| compound | theory | remark | Schottky barrier height for electrons [eV] |
|---|---|---|---|
| SrCuAs(101̄0) with a ScSe(100) overlayer | ML-r²SCAN+rVV10 with HSE06 band edges | this method failed a lab check | 0.5 |
| I4/mmm TaNi2(001) on R-3m RbLaS2(0001) | ML-r²SCAN+rVV10 with HSE06 band edges | this method failed a lab check | 3.1 |
| ZnSe(110) with a TiN(100) overlayer | ML-r²SCAN+rVV10 with HSE06 band edges | this method failed a lab check | 0.5 |
| GaAs(110) with a Ti₂AlN(0001) overlayer | ML-r²SCAN+rVV10 with HSE06 band edges | this method failed a lab check | 0.4 |
| Fd-3m TiW(110) [bcc (110)] on Fd-3m La2Zr2O7(110) | ML-r²SCAN+rVV10 with HSE06 band edges | this method failed a lab check | 1.5 |
| P-3m1 PdTe2(0001) on P42/nmc ZrO2(001) | ML-r²SCAN+rVV10 with HSE06 band edges | this method failed a lab check | 1.8 |
| RbHgF₃(110) with an Al(110) overlayer | ML-r²SCAN+rVV10 with HSE06 band edges | this method failed a lab check | 0.0 |
| Xe(100) with a Pt₂B(0001) overlayer, coincidence cell 3 | ML-r²SCAN+rVV10 with HSE06 band edges | this method failed a lab check | 3.8 |
| Ag₂BaSnS₄(001) with an Au(100) overlayer | ML-r²SCAN+rVV10 with HSE06 band edges | this method failed a lab check | 0.9 |
| 4H SiC(0001)A with a Mg(0001) overlayer | ML-r²SCAN+rVV10 with HSE06 band edges | this method failed a lab check | 1.7 |
| YF₃(010) with a Ti₄O₅(101) overlayer | ML-r²SCAN+rVV10 with HSE06 band edges | this method failed a lab check | 2.6 |
| trigonal SiO₂(101̄0) with a LaPd₃(110) overlayer | ML-r²SCAN+rVV10 with HSE06 band edges | this method failed a lab check | 3.7 |
| Dy₂O₃(110) with a Ta₂C(0001) overlayer | ML-r²SCAN+rVV10 with HSE06 band edges | this method failed a lab check; 4f levels left out | 1.3 |
| Cmcm ScGe2(010) on Fddd Sc2Te3(001) | ML-r²SCAN+rVV10 with HSE06 band edges | this method failed a lab check | 0.1 |
| CdSiAs₂(110) with an AcH₂(110) overlayer, coincidence cell 2 | ML-r²SCAN+rVV10 with HSE06 band edges | this method failed a lab check | 0.4 |
| GdTaO₄(010) with a Nb(110) overlayer | ML-r²SCAN+rVV10 with HSE06 band edges | this method failed a lab check; 4f levels left out | 1.1 |
| CuAlSe₂(110) with a FeNi₃(110) overlayer | ML-r²SCAN+rVV10 with HSE06 band edges | this method failed a lab check | 1.1 |
| Y₂Ti₂O₇(100) with a PdCu₃(100) overlayer | ML-r²SCAN+rVV10 with HSE06 band edges | this method failed a lab check | 1.3 |
| SiC(110) [F4̄3m] with a SiTe₂(0001) overlayer | ML-r²SCAN+rVV10 with HSE06 band edges | this method failed a lab check | 0.5 |
| Pm-3m YMg(111) on P63mc PbI2(0001) [4H polytype] | ML-r²SCAN+rVV10 with HSE06 band edges | this method failed a lab check | 0.4 |
| LaVO₄(001) with a NbP(001) overlayer | ML-r²SCAN+rVV10 with HSE06 band edges | this method failed a lab check | 0.8 |
| NaScO₂(101̄4) with a TiRu(110) overlayer, coincidence cell 2 | ML-r²SCAN+rVV10 with HSE06 band edges | this method failed a lab check | 1.7 |
| Cmcm FeAl6(100) on R-3m KYS2(10-14), fit 2 | ML-r²SCAN+rVV10 with HSE06 band edges | this method failed a lab check | 0.6 |
| I4/mmm In(110) on Pmc21 InGaN2(100) [wurtzite (11-20)] | ML-r²SCAN+rVV10 with HSE06 band edges | this method failed a lab check | 0.1 |